Machine-learning estimates.

Crystal	Symmetry	System	Functional	Remark	Result
trigonal Ca₂MgGeO₄	P3, trigonal	(101̄0) surface	ML-RPBE	-	adsorption energy of H by RPBE 0.2 eV
monoclinic NaLuP₂S₆	C2, monoclinic	-	ML-r²SCAN	-	electronic permittivity by r2SCAN 4.6
bilayer MgCl2	-	-	ML-r2SCAN+rVV10	this method failed a lab check	work of separation 0.17 J/m²
trigonal YCrTeSe₆	P3̄1c, trigonal	-	ML-r2SCAN+rVV10	-	formation energy -0.8 eV per atom
triclinic Ca₄Ac₄Mg₂Ti₃Sn₃O₂₄	P1, triclinic	-	ML-r²SCAN	-	hole mass 4 m_e
TaC(100) on a Cu₃VS₄(110) substrate	-	-	ML-r2SCAN+rVV10	this method failed a lab check	work of separation 1.1 J/m²
amorphous Si96Zr4 oxynitride with 65% N	-	-	ML-r2SCAN with HSE06's shift	a learned potential made the glass; this method failed a lab check	estimated Tauc gap 4.0 eV
orthorhombic SrCaScGaO₅	Immm, orthorhombic	-	ML-r²SCAN	-	electronic permittivity 3.7